Within ML-r2SCAN+rVV10, a-Se-Ge-In (17 at.% Ge and 14 at.% In, balance Se) (remark: a learned potential made the glass) is found to have a density ρ of 4.65 g cm⁻³.